Machine-learning estimates, not calculations

| formula | space group | case | functional | remark | result |
|---|---|---|---|---|---|
| GaN | - | substitutional Ag on the Ga site complexed with substitutional Hf on the Ga site (AgGa–HfGa) | ML-predicted HSE | shallow levels aren't counted | transition level above valence band (+1/0) 0.46 eV |
| ZnO | - | substitutional La on the Zn site complexed with substitutional Sn on the Zn site (LaZn–SnZn) | surrogate HSE | shallow levels aren't counted | transition level above valence band (+3/+2) 1.98 eV |
| 4H-SiC | - | substitutional B on the Si site complexed with substitutional Br on the C site (BSi–BrC) | ML-HSE | shallow levels aren't counted | transition level above valence band (+1/0) 2.36 eV |
| tetragonal rutile SnO2 | - | Cu interstitial defect complexed with a Cu interstitial defect (Cu(i)–Cu(i)) | surrogate HSE | shallow levels aren't counted | transition level above valence band (+1/0) 2.76 eV |
| alpha-CaF2 | - | substitutional S on the F site complexed with an O interstitial defect (S(F)–O(i)) | estimated HSE | shallow levels aren't counted | transition level above valence band (+1/0) 4.03 eV |
| AlN | - | substitutional Sn on the Al site complexed with a H interstitial defect (Sn(Al)–H(i)) | ML-predicted HSE | shallow levels aren't counted | transition level above valence band (0/-2) 5.11 eV |
| MgO | - | substitutional Sn on the Mg site complexed with a Fe interstitial defect (Sn(Mg)–Fe(i)) | ML-HSE | shallow levels aren't counted | transition level above valence band (+5/+4) 0.65 eV |
| cubic Sc2O3 | - | substitutional Lu on the Sc site complexed with substitutional Mg on the Sc site (LuSc–MgSc) | ML-predicted HSE | shallow levels aren't counted | transition level above valence band (+1/0) 0.73 eV |
| monoclinic Ga2O3 | - | substitutional Sr on the Ga site complexed with substitutional Ta on the Ga site (SrGa–TaGa) | ML-estimated HSE | shallow levels aren't counted | transition level above valence band (0/-1) 4.18 eV |
| ordered Hf0.5Zr0.5O2 | Pc, no. 7 | substitutional F on the O site complexed with a Fe interstitial defect (F(O)–Fe(i)), alloy with ordered site occupancy | ML-predicted HSE | shallow levels aren't counted | transition level above valence band (-1/-3) 5.24 eV |
| Ge | - | Zn on a lattice site complexed with an O interstitial defect (Zn(Ge)–O(i)) | ML-HSE | shallow levels aren't counted | transition level above valence band (-1/-2) 0.1 eV |
| m-HfO2 | - | substitutional Cd on the Hf site complexed with substitutional Mg on the Hf site (CdHf–MgHf) | ML-predicted HSE | shallow levels aren't counted | transition level above valence band (+1/0) 0.49 eV |
| GaAs | - | substitutional Mo on the Ga site complexed with substitutional S on the As site (MoGa–SAs) | ML-predicted HSE | shallow levels aren't counted | transition level above valence band (+1/0) 0.72 eV |
| zinc-blende GaP | F-43m | Ti on Ga's site next to interstitial vanadium (V, which isn't a vacancy) | ML-HSE | shallow levels aren't counted | transition level above valence band (+2/+1) 0.6 eV |
| alpha-quartz SiO2 | - | substitutional Al on the Si site complexed with the O self-interstitial (Al(Si)–O(i)) | ML-estimated HSE | shallow levels aren't counted | transition level above valence band (+2/+1) 0.24 eV |
| InGaZnO4 | P2/m, no. 10 | substitutional Ag on the Zn site complexed with substitutional Al on the Ga site (AgZn–AlGa), alloy with ordered site occupancy | ML-predicted HSE | shallow levels aren't counted | transition level above valence band (+1/0) 0.28 eV |
| alpha-quartz GeO2 | P3_121, no. 152 | substitutional Ga on the O site complexed with a Na interstitial defect (Ga(O)–Na(i)) | ML-estimated HSE | shallow levels aren't counted | transition level above valence band (+4/+2) 1.59 eV |
| 2H-WSe2 | P63/mmc | Ti on W's site next to Zr on W's site | ML-estimated HSE | shallow levels aren't counted | transition level above valence band (-2/-3) 1.2 eV |
| monoclinic ZrO2 | P2_1/c, no. 14 | substitutional Al on the Zr site complexed with a C interstitial defect (Al(Zr)–C(i)) | ML-estimated HSE | shallow levels aren't counted | transition level above valence band (0/-1) 3.58 eV |
| hafnon (HfSiO4) | - | substitutional Ba on the Si site complexed with a missing Hf atom (BaSi–VHf) | estimated HSE | shallow levels aren't counted | transition level above valence band (-2/-4) 2.86 eV |
| zinc-blende ZnS | F-43m | Mn on Zn's site next to interstitial N | ML-estimated HSE | shallow levels aren't counted | transition level above valence band (0/-1) 1.76 eV |
| bixbyite In2O3 | Ia-3 | Mo on In's site next to interstitial Be | ML-predicted HSE | shallow levels aren't counted | transition level above valence band (+4/+3) 1.6 eV |
| alpha-Al2O3 | R-3c, no. 167 | substitutional Ga on the Al site complexed with a Cl interstitial defect (Ga(Al)–Cl(i)) | ML-estimated HSE | shallow levels aren't counted | transition level above valence band (0/-1) 4.43 eV |
| rhombohedral LaAlO3 | R-3c | interstitial Cu next to interstitial H | surrogate HSE | shallow levels aren't counted | transition level above valence band (+2/0) 4.01 eV |
| cuprite Cu2O | - | substitutional Ca on the Cu site complexed with substitutional Na on the Cu site (CaCu–NaCu) | ML-estimated HSE | shallow levels aren't counted | transition level above valence band (+1/-1) 1.86 eV |
| 2H-MoS2 | P63/mmc | Nb on Mo's site next to a vacancy of Mo | ML-predicted HSE | shallow levels aren't counted | transition level above valence band (0/-1) 0.13 eV |
| Si2N2O | Cmc2_1, no. 36 | substitutional B on the Si site complexed with substitutional P on the N site (BSi–PN) | ML-predicted HSE | shallow levels aren't counted | transition level above valence band (+1/0) 1.62 eV |
| h-BN | - | substitutional Hf on the B site complexed with substitutional O on the N site (HfB–ON) | ML-HSE | shallow levels aren't counted | transition level above valence band (+2/+1) 2.23 eV |
| zinc-blende Si0.5Ge0.5 | - | substitutional Zr on the Ge site complexed with a missing Ge atom (ZrGe–VGe), alloy with ordered site occupancy | estimated HSE | shallow levels aren't counted | transition level above valence band (0/-1) 0.45 eV |